compound, space group, functional, remark, result
"GaAs0.5625Sb0.4375/In0.25Al0.75As heterostructure, pseudomorphic on GaSb(001)", -, ML-HSE06 + SOC, this method failed a lab check, hole barrier from GaAs0.5625Sb0.4375 into In0.25Al0.75As 0.60 eV
amorphous Si80In12Ga8 oxide, -, ML-r2SCAN+rVV10, a learned potential made the glass, ΔEf -2.74 eV atom⁻¹
"amorphous SiLaTaON (30.9 at.% Si, 3.7 at.% La, 2.2 at.% Ta, 44.3 at.% O and 19 at.% N)", -, an ML model of a learned potential, -, volumetric mass density 3.35 g/cm^3
BaPtGa6 (1 0 1), "P4/mmm, no. 123", ML-DFT (r2SCAN), -, workfunction 3.03 eV